Surrogate-model predictions

According to estimated r2SCAN+rVV10, TlF(001) (Pbcm) deposited on ZnSiO3(100) (C2/c) has an ideal work of separation (W_sep) of 0.89 J m⁻². At the estimated r2SCAN+rVV10 level, Ir3Si(101) (I4/mcm) deposited on MgAg(110) (Pm-3m) shows an ideal work of separation (W_sep) of 3.38 J m⁻². At the estimated r2SCAN+rVV10 level, Cu(111) (Fm-3m) deposited on GaSe(0001) (P63/mmc) (remark: this method failed a lab check: work of separation) shows an ideal work of separation (W_sep) of 0.59 J m⁻². According to estimated r2SCAN+rVV10, P63/mmc CuScO2(11-22) on P-4m2 Ga2AsP(100) [zincblende (110)] has an ideal work of separation (W_sep) of 1.18 J m⁻². At the estimated r2SCAN+rVV10 level, Nb5N6(10-10) (P63/mcm) deposited on Ti5Al2C3(0001) (R-3m) shows an ideal work of separation (W_sep) of 4.1 J m⁻². At the estimated r2SCAN+rVV10 level, Fm-3m Rh(100) on Cmc21 Bi2SiO5(100) (remark: this method failed a lab check: work of separation) shows an ideal work of separation (W_sep) of 2.09 J m⁻². At the estimated r2SCAN+rVV10 level, ZnGeP2(110) (I-42d) deposited on NaF(100) (Fm-3m) shows an ideal work of separation (W_sep) of 0.23 J m⁻². At the estimated r2SCAN+rVV10 level, R-3m Pt3Te4(0001) on Fd-3m HfMo2(111) shows an ideal work of separation (W_sep) of 2.52 J m⁻². According to estimated r2SCAN+rVV10, LaMg2(110) (Fd-3m) deposited on Ti5Si3(10-10) (P63/mcm) has an ideal work of separation (W_sep) of 2.47 J m⁻². At the estimated r2SCAN+rVV10 level, TiH2(112) (I4/mmm) deposited on HfIr3(100) (Pm-3m) shows an ideal work of separation (W_sep) of 4.04 J m⁻². According to estimated r2SCAN+rVV10, NiB(010) (Cmcm) deposited on ScPt(110) (Pm-3m) has an ideal work of separation (W_sep) of 2.78 J m⁻². According to estimated r2SCAN+rVV10, CaHCl(001) (P4/nmm) deposited on CaWO4(001) (I41/a) has an ideal work of separation (W_sep) of 0.67 J m⁻². According to estimated r2SCAN+rVV10, LuMg(110) (Pm-3m) deposited on SnTe(100) (Fm-3m) (remark: this method failed a lab check: work of separation) has an ideal work of separation (W_sep) of 1.76 J m⁻². At the estimated r2SCAN+rVV10 level, a Sc(0001)/N-terminated Ta2N(11−21) (ε-Fe2N structure) stack (remark: this method has passed no lab check, and failed one on pairs that react) shows a separation work of 3.73 J m⁻². At the estimated r2SCAN+rVV10 level, P63/mmc NiSb(10-11) on Pm-3m NbRh3(110) shows an ideal work of separation (W_sep) of 3.31 J m⁻². According to estimated r2SCAN+rVV10, V8N(110) (P42/mnm) deposited on ThSe2(101) (Pnma) (remark: this method failed a lab check: work of separation) has an ideal work of separation (W_sep) of 2.37 J m⁻². At the estimated r2SCAN+rVV10 level, RbLaS2(10-14) (R-3m) deposited on SrIn2P2(10-10) (P63/mmc) shows an ideal work of separation (W_sep) of 0.61 J m⁻². According to estimated r2SCAN+rVV10, an Au(111)/TiSi2(001) (C54 structure) stack (remark: this method has passed no lab check, and failed one on pairs that react) has a separation work of 2.44 J m⁻². According to estimated r2SCAN+rVV10, ZrO2(100) (Pca21) deposited on BaSnF6(10-10) (R-3) has an ideal work of separation (W_sep) of 1.42 J m⁻². At the estimated r2SCAN+rVV10 level, Pd(001) on AlN(11−20) (wurtzite structure) (remark: this method failed its lab check) shows a separation work of 2.46 J m⁻². According to estimated r2SCAN+rVV10, Pd3S(001) (Cmcm) deposited on Cu2GeTe3(010) (Imm2) has an ideal work of separation (W_sep) of 1.5 J m⁻². According to estimated r2SCAN+rVV10, PbSe(110) (Fm-3m) deposited on InGaSb2(100) (P-4m2) [zincblende (110)] has an ideal work of separation (W_sep) of 0.89 J m⁻². According to estimated r2SCAN+rVV10, TaSb2(20-1) (C2/m) deposited on InBi(102) (P4/nmm) has an ideal work of separation (W_sep) of 0.8 J m⁻². At the estimated r2SCAN+rVV10 level, Zr3Al3C5(0001) (P63/mmc) deposited on Nb5Ge3(101) (I4/mcm) shows an ideal work of separation (W_sep) of 2.77 J m⁻².